compound  space group  system  theory  remark  result
monoclinic Ca5SeS4  C2/m  -  ML-r2SCAN and r2SCAN+rVV10  -  static permittivity 10.7
Ta5Si3 on AlGaN2(10-10)  -  -  ML-r2SCAN with HSE06 band edges  this method failed a lab check  electron barrier 1.66 eV
Co-terminated CoSi(111)/CuPd(110) interface  -  -  ML-r2SCAN+rVV10  this method failed a lab check  work of separation 3.48 J/m²
K4Nb3W3O12  Amm2  -  ML-r2SCAN  -  shear modulus 106 GPa
Ta3V2Fe2Ir16  Pm  -  ML-r2SCAN  -  shear modulus 178 GPa
orthorhombic Rb3In2As3  Cmce  -  ML-r2SCAN+rVV10  -  estimated band gap 0.85 eV
monoclinic Ca4Zr6GeO18  P2_1/c  -  ML-HSE06  -  electronic permittivity 3.83
amorphous Si0.9Al0.1O0.43N1.01 on monolayer WS2  -  -  ML-r2SCAN with hybrid band edges  a learned potential made the glass; this method failed a lab check  electron barrier 1.85 eV
CuHgAlTe3  C2221  -  ML-r2SCAN+rVV10  -  estimated band gap 0.73 eV
tetragonal Pb2YTaO6  P-42_1m  -  ML-HSE06  -  estimated band gap 3.39 eV
La2NiN  Pnma  neutral N vacancy, N-rich  ML-r2SCAN+rVV10  -  defect formation energy 3.21 eV
La  P63/mmc  (0001) surface  ML-RPBE  -  adsorption energy of N by RPBE -2.13 eV
orthorhombic AlSc2  Cmmm  (131)-oriented surface  ML-r2SCAN  -  work function 3.71 eV
AlAs0.25Sb0.75/InAs on InP(001)  -  -  ML-HSE06 + spin-orbit coupling  this method failed a lab check  hole barrier from the first layer into the second 0.12 eV
triclinic La8Ca15As9  P1  -  ML-r2SCAN, quasi-harmonic to first order  -  mean linear thermal expansion at 300 K by r2SCAN 13.6 10⁻⁶/K
Nb3Ir/O-terminated diamond(110) Schottky junction  -  -  ML-r2SCAN  -  interface energy -2.01 J/m²